Calculated results with some random noise added

Within approximate HSE, B on Ge's site next to a vacancy of Si in zinc-blende SiGe (space group F-43m) (an ordered alloy) is found to have a (0/-) acceptor level above the valence band of 0.71 eV.